Calculated results with some random noise added

1. GaP (space group F-43m), Ge migration by the vacancy mechanism, zinc-blende, on Ga's site, paired with a vacancy of Ga, charge -2: approximate HSE06 3D migration energy barrier Em 2.46 eV
2. beta-Ga2O3 (space group C2/m), pair made of a Hf atom occupying a Ga lattice site and a C atom occupying an O lattice site (HfGa–CO): approximate HSE06 transition level ε(+/-) measured from the VBM 3.37 eV
3. wurtzite AlN (space group P63mc), migration of the H interstitial, singly positive: approximate HSE06 ΔEm for migration in the (0 0 1) plane 0.76 eV
4. cubic In2O3, pair made of a Zr atom occupying an In lattice site and a F atom occupying an O lattice site (ZrIn–FO): approximate HSE06 binding energy of the complex (positive = bound) for Fermi level at the host's own trapped hole's level -0.27 eV